crystal  space group  system  method  remark  result
perite (PbBiO2Cl)  -  sulfur atom occupying a chlorine lattice site, growth conditions most conducive to defect formation  ML-r²SCAN with HSE06 band edges  further charges may be stable  formation energy with Fermi level in mid gap 0.42 eV
junction between Si and Ge0.90625Sn0.09375 on a (110) Ge substrate  -  -  ML-HSE06 + SOC  this method failed a lab check  electron barrier from the first layer into the second 0.32 eV
film of amorphous Zr0.6P0.4O2.2 on GaN  -  -  ML-r²SCAN with hybrid band edges  a learned potential made the glass; this method failed a lab check  electron barrier 2.51 eV
CuZn3InS5  Cm  -  ML-DFT (r2SCAN)  -  energy of formation -0.82 eV per atom